compound & symmetry & method & unscreened plasma energy of the conduction electrons [eV] \\
\hline
Ni8Zn2Si & C2/m & ML-r²SCAN & 4.35 \\
SnAu4P10 & R3m, no. 160 & ML-r²SCAN & 1.47 \\